Output of a DFT surrogate for materials that may not exist (not calculations)

We ran ML-r2SCAN on orthorhombic Ru$_{2}$SiO$_{8}$·2H$_{2}$O [Fddd, #70] and found that its modulus of rigidity (G) is 55 GPa.

When KTaWSi4N8 [Pmc21] is calculated with ML-r2SCAN, the modulus of rigidity (G) is 66 GPa.

We ran ML-r2SCAN+rVV10 on Ba12Te4AuN3 [#221] and found that its modulus of rigidity (G) is 21 GPa.

When tetragonal Ba$_{2}$ZrVO$_{6}$ [I4/mmm, #139] is calculated with ML-r2SCAN+U, the modulus of rigidity (G) is 103 GPa.

When monoclinic Sc$_{5}$AsTe$_{5}$ [Cm, #8] is calculated with ML-r2SCAN, the modulus of rigidity (G) is 37 GPa.

When tetragonal Cd$_{3}$InS$_{4}$ [I-42m, #121] is calculated with ML-r2SCAN, the modulus of rigidity (G) is 12 GPa.

When cubic La$_{3}$SeI$_{3}$ [I4$_{1}$32, #214] is calculated with ML-r2SCAN+rVV10, the modulus of rigidity (G) is 17 GPa.

We ran ML-r2SCAN+rVV10 on Co2Zn3Sb4 [P21] and found that its modulus of rigidity (G) is 44 GPa.

We ran ML-r2SCAN on triclinic Cd$_{3}$Pb$_{2}$SeS$_{6}$ [P-1, #2] and found that its modulus of rigidity (G) is 21 GPa.

We ran ML-r2SCAN on trigonal Sn$_{5}$Ge$_{4}$ [P-3m1, #164] and found that its modulus of rigidity (G) is 33 GPa.

When orthorhombic La$_{3}$YSn$_{2}$ [Ibam, #72] is calculated with ML-r2SCAN, the modulus of rigidity (G) is 24 GPa.

When monoclinic LuV$_{3}$O$_{9}$ [C2/c, #15] is calculated with ML-r2SCAN, the modulus of rigidity (G) is 21 GPa.

When orthorhombic Ta$_{2}$NiCl$_{2}$Ru [Pmma, #51] is calculated with ML-PBEsol, the modulus of rigidity (G) is 25 GPa.

We ran ML-r2SCAN on tetragonal Ni$_{4}$Si$_{9}$ [I4/m, #87] and found that its modulus of rigidity (G) is 66 GPa.

When monoclinic Er$_{2}$Zn$_{15}$Re$_{4}$Si$_{6}$ [Cm, #8] is calculated with ML-PBEsol, the modulus of rigidity (G) is 68 GPa.

When monoclinic Hf$_{4}$N$_{5}$ [C2/m, #12] is calculated with ML-r2SCAN, the modulus of rigidity (G) is 142 GPa.